Estimated by a model fitted to DFT

compound	functional	remark	work of separation per unit area [J/m^2]
Pm-3m TmIn3(110) on Fm-3m MgS(100)	ML-estimated r2SCAN+rVV10	this method failed a lab check: work of separation	0.68
film of tetragonal HfH₂(112) on hexagonal CdS(101̄0)	ML-estimated r2SCAN+rVV10	this method failed a lab check: work of separation	1.22
film of tetragonal PdHg(101) on rhombohedral CaPdF₆(112̄0)	ML-estimated r2SCAN+rVV10	this method failed a lab check: work of separation	0.98
film of tetragonal WSi₂(110) on orthorhombic La₂TiO₅(001)	ML-estimated r2SCAN+rVV10	this method failed a lab check: work of separation	1.7
film of orthorhombic V₃B₄(110) on rhombohedral LiRhO₂(101̄4)	ML-estimated r2SCAN+rVV10	this method failed a lab check: work of separation	3.72
R-3m Bi(0001) on Fm-3m YB12(111)	ML-estimated r2SCAN+rVV10	-	0.95
P63/mmc Ta4AlC3(0001) on F-43m CuI(100)	ML-estimated r2SCAN+rVV10	this method failed a lab check: work of separation	1.2
Fm-3m Pt(100) on I41/amd Mo2N(101)	ML-estimated r2SCAN+rVV10	-	5.53
film of rhombohedral Ti₅Al₂C₃(0001) on tetragonal Mn₂Au(110)	ML-estimated r2SCAN+rVV10	-	3.51
P63mc CdS(10-10) on I4/m Ga2Te5(100)	ML-estimated r2SCAN+rVV10	-	0.35
film of orthorhombic SrNbO₃(010) on tetragonal YSi₂(001)	ML-estimated r2SCAN+rVV10	-	2.28
film of orthorhombic Bi₂GeO₅(100) on tetragonal BaHCl(001)	ML-estimated r2SCAN+rVV10	-	0.49
Pm-3m CuAu3(100) on Pa-3 CuS2(100)	ML-estimated r2SCAN+rVV10	-	1.62
film of cubic Pt(111) on cubic PtAl(110)	ML-estimated r2SCAN+rVV10	-	3.9
film of cubic Cu₃Au(110) on orthorhombic Sr₂GeSe₄(010)	ML-estimated r2SCAN+rVV10	this method failed a lab check: work of separation	1.03
P-62m TaN(10-11) on R-3c LaAlO3(01-12)	ML-estimated r2SCAN+rVV10	this method failed a lab check: work of separation	2.33